{"compound": "AgC₂Se₂O₆F₆ bilayer", "method": "ML-r2SCAN+rVV10", "remark": "this method failed a lab check", "separation energy per unit area [J/m^2]": 0.19}
{"compound": "orthorhombic ordered Hf₀.₅Zr₀.₅AsTe(010) surface", "space_group": "Imm2", "method": "ML-r2SCAN meta-GGA", "work function [eV]": 5.0}
{"compound": "hexagonal Pd1 Sc2 Ti3", "space_group": "P6₃/mmc", "system": "single Ti ↔ Pd site swap, charge: 0", "method": "ML-r2SCAN meta-GGA", "total energy change on exchanging the positions of two nearby atoms [eV]": 0.7}
{"compound": "trigonal Ga2 I8 Mg1 Sb4", "space_group": "P3̄m1", "method": "ML-r2SCAN+rVV10", "enthalpy of formation [eV per atom]": -0.5}
{"compound": "rhombohedral Rb1 S2 Y1", "space_group": "R3̄m", "method": "ML-HSE06 hybrid DFT", "ε_inf": 4.3}
{"compound": "orthorhombic B4 Co5 Sc2", "space_group": "Fmmm", "method": "ML-r2SCAN meta-GGA", "predicted electronic band gap [eV]": 0.0}
{"compound": "Sr5Co4Si14", "space_group": "P21/c", "method": "ML-r2SCAN meta-GGA", "unscreened plasma frequency [eV]": 1.8}
{"compound": "Prussian blue analogue CdPd(CN)₆", "method": "ML-r2SCAN meta-GGA", "ε_inf": 2.4}
{"compound": "orthorhombic Al3 Si1 Sr2(001) surface", "space_group": "Pmm2", "method": "ML-r2SCAN meta-GGA", "work function [eV]": 2.4}
{"compound": "IrO₂(110)/monolayer PdSe₂", "method": "ML-r2SCAN+rVV10 with HSE06 band edges", "remark": "this method failed a lab check", "n-type SBH [eV]": 1.3}
{"compound": "orthorhombic N1 O2 Th1 Y1", "space_group": "Fmmm", "method": "ML-r2SCAN meta-GGA", "average electron effective mass [m_0]": 0.7}
{"compound": "P-4m2 Ga2AsP(001) [zincblende (100)] on Fm-3m Cu(110), fit 3", "method": "ML-r2SCAN+rVV10", "remark": "this method failed a lab check", "work of separation per unit area [J/m^2]": 2.2}
{"compound": "K3Nb3O6(BO3)2", "space_group": "P-62m", "method": "ML-r2SCAN meta-GGA", "average electron effective mass [m_0]": 0.7}
{"compound": "rhombohedral Ag3 S8 Sc3 Zr1", "space_group": "R3̄m", "system": "zirconium-on-silver antisite defect (Zr_Ag)", "method": "ML-r2SCAN+rVV10 with HSE06 band edges", "remark": "further charges may be stable", "(0/-1) level relative to the valence band maximum [eV]": 1.9}
{"compound": "AuGa2 on β-Ga2O3(100)", "method": "ML-r2SCAN with HSE06 band edges", "remark": "this method failed a lab check", "n-type SBH [eV]": 0.4}
{"compound": "bilayer YSiCl", "method": "ML-r2SCAN+rVV10", "remark": "this method failed a lab check", "separation energy per unit area [J/m^2]": 0.27}